Surrogate-model predictions

P63/mmc LaSeF(10-12) on R-3m Sb2Te3(0001) was studied in surrogate r2SCAN+rVV10, where its work per unit area to separate the interface into two free surfaces equals 0.4 J/m2.

Within surrogate r2SCAN+rVV10, TiO2(110) (brookite type) covered by Bi(0001) (remark: this method failed a lab check: a work of adhesion's change between two substrates) is found to have a reversible work per unit area to separate the interface into two free surfaces of 0.37 J/m2.

BaZnOS(110) [Cmcm] covered by NiSi(001) [Pnma] was studied in surrogate r2SCAN+rVV10 (remark: this method failed a lab check: work of separation), where its work per unit area to separate the interface into two free surfaces equals 1.92 J/m2.

Within surrogate r2SCAN+rVV10, P4/mbm Nb3Si2(100) on R-3m SrZrN2(10-14) (remark: this method failed a lab check: work of separation) is found to have a work per unit area to separate the interface into two free surfaces of 2.36 J/m2.

Within surrogate r2SCAN+rVV10, P-6m2 WN(10-10) on P-3m1 Nd2O2Se(01-11) (remark: this method failed a lab check: work of separation) is found to have a work per unit area to separate the interface into two free surfaces of 0.84 J/m2.

Ti(10-11) [P6_3/mmc] covered by VH2(110) [Fm-3m] was studied in surrogate r2SCAN+rVV10, where its work per unit area to separate the interface into two free surfaces equals 3.87 J/m2.

Within surrogate r2SCAN+rVV10, ThIr5(0001) [P6/mmm] covered by LaTe(100) [Fm-3m] is found to have a work per unit area to separate the interface into two free surfaces of 3.19 J/m2.

MnO(100) [Fm-3m] covered by Sn(110) [I4_1/amd] was studied in surrogate r2SCAN+rVV10 (remark: this method failed a lab check: work of separation), where its work per unit area to separate the interface into two free surfaces equals 0.72 J/m2.

YSi2(11-20) [P6/mmm] covered by CoPt(001) [P4/mmm] was studied in surrogate r2SCAN+rVV10, where its work per unit area to separate the interface into two free surfaces equals 3.89 J/m2.

Within surrogate r2SCAN+rVV10, NbAu2(10-10) [P6/mmm] covered by Cr(110) [Im-3m] is found to have a work per unit area to separate the interface into two free surfaces of 4.27 J/m2.

Within surrogate r2SCAN+rVV10, BaHI(001) [P4/nmm] covered by Cs2HgO2(001) [I4/mmm] is found to have a work per unit area to separate the interface into two free surfaces of 0.16 J/m2.

Sr3Ti2O7(001) [I4/mmm] covered by Rb2HgO2(001) [I4/mmm] was studied in surrogate r2SCAN+rVV10, where its work per unit area to separate the interface into two free surfaces equals 0.66 J/m2.

YAlO3(001) [Pnma] covered by Bi2Te3(0001) [R-3m] was studied in surrogate r2SCAN+rVV10, where its work per unit area to separate the interface into two free surfaces equals 0.32 J/m2.

Within surrogate r2SCAN+rVV10, BaAu2P4(011) [Fddd] covered by Ca3GeO(110) [Imma] is found to have a work per unit area to separate the interface into two free surfaces of 1.8 J/m2.

BaSiO3(001) [P2_12_12_1] covered by SrMg2N2(10-11) [P-3m1] was studied in surrogate r2SCAN+rVV10, where its work per unit area to separate the interface into two free surfaces equals 0.75 J/m2.

CaGa2As2(11-20) [R-3m] covered by La2BiO2(103) [I4/mmm] was studied in surrogate r2SCAN+rVV10 (remark: this method failed a lab check: work of separation), where its work per unit area to separate the interface into two free surfaces equals 0.99 J/m2.

Within surrogate r2SCAN+rVV10, monazite-structured LaPO4(001) covered by Ba(110) (remark: this method failed a lab check: a work of adhesion's change between two substrates) is found to have a reversible work per unit area to separate the interface into two free surfaces of 0.84 J/m2.

Within surrogate r2SCAN+rVV10, Ir(100) [Fm-3m] covered by NbN(100) [Fm-3m] is found to have a work per unit area to separate the interface into two free surfaces of 4.41 J/m2.

CaMg2As2(10-11) [P-3m1] covered by WSi2(110) [I4/mmm] was studied in surrogate r2SCAN+rVV10 (remark: this method failed a lab check: work of separation), where its work per unit area to separate the interface into two free surfaces equals 1.5 J/m2.

Within surrogate r2SCAN+rVV10, Im-3m Nb(110) on Pm-3m Ti3InN(100) is found to have a work per unit area to separate the interface into two free surfaces of 3.81 J/m2.

Within surrogate r2SCAN+rVV10, Si(100) [Fd-3m] covered by Ir2P(110) [Fm-3m] (remark: this method failed a lab check: work of separation) is found to have a work per unit area to separate the interface into two free surfaces of 3.76 J/m2.

RbGeI3(100) [Pm-3m] covered by TiC(100) [Fm-3m] was studied in surrogate r2SCAN+rVV10 (remark: this method failed a lab check: work of separation), where its work per unit area to separate the interface into two free surfaces equals 0.45 J/m2.

BP(110) [F-43m] covered by LaZn5(11-21) [P6/mmm] was studied in surrogate r2SCAN+rVV10 (remark: this method failed a lab check: work of separation), where its work per unit area to separate the interface into two free surfaces equals 1.97 J/m2.

BaSi2O5(100) [Pnma] covered by HfC(100) [Fm-3m] was studied in surrogate r2SCAN+rVV10 (remark: this method failed a lab check: work of separation), where its work per unit area to separate the interface into two free surfaces equals 0.38 J/m2.

Within surrogate r2SCAN+rVV10, Pnma InSbS3(001) on Pm-3m SrTiO3(100) is found to have a work per unit area to separate the interface into two free surfaces of 0.5 J/m2.

Within surrogate r2SCAN+rVV10, Pm-3m KMgF3(100) on Pm-3m SrTiO3(110) is found to have a work per unit area to separate the interface into two free surfaces of 0.77 J/m2.

Within surrogate r2SCAN+rVV10, FeAl3Si2(001) [Pbcn] covered by YZn(111) [Pm-3m] is found to have a work per unit area to separate the interface into two free surfaces of 3.04 J/m2.

Within surrogate r2SCAN+rVV10, AlTaO4(001) [Pbcn] covered by Pd2Si(0001) [P-62m] (remark: this method failed a lab check: work of separation) is found to have a work per unit area to separate the interface into two free surfaces of 0.98 J/m2.

rock salt-structured NbN(001) covered by RuAl(110) was studied in surrogate r2SCAN+rVV10 (remark: this method has passed no lab check, and failed one on pairs that react), where its reversible work per unit area to separate the interface into two free surfaces equals 3.08 J/m2.

Within surrogate r2SCAN+rVV10, 4H SiC(10-10) covered by MoTe2(001) [P2_1/m] (remark: this method failed a lab check: work of separation) is found to have a work per unit area to separate the interface into two free surfaces of 0.52 J/m2.

Within surrogate r2SCAN+rVV10, Mo(100) [Im-3m] covered by Mo2N(001) [I4_1/amd] is found to have a work per unit area to separate the interface into two free surfaces of 4.36 J/m2.

RbTbSe2(0001) [R-3m] covered by IrGe(011) [Pnma] was studied in surrogate r2SCAN+rVV10 (remark: this method failed a lab check: work of separation), where its work per unit area to separate the interface into two free surfaces equals 0.44 J/m2.